Learned estimates of DFT results for known or invented materials.

With ML-r2SCAN, we obtain for a dilute Ga solute in Rh (Fm-3m) an enthalpy of solution from the pure element of -1.23 eV. With ML-r2SCAN, we obtain for an isolated Cu impurity in yttrium (P6/mmm, No. 191) an enthalpy of solution from the pure element of 0.38 eV.